Machine-learning estimates for real and hypothetical materials (not calculations)

In0.5625Al0.1875Ga0.25As/Cd0.5625Mg0.4375S0.9375Te0.0625 on InP(001) by ML-HSE06+SOC (remark: this method failed a lab check) => hole barrier from the first layer into the second 1.26 eV
AlSb/HgZnTe (Hg fraction 0.25) heterojunction on AlSb(110) by ML-HSE06+SOC (remark: this method failed a lab check) => hole barrier from the first layer into the second 0.16 eV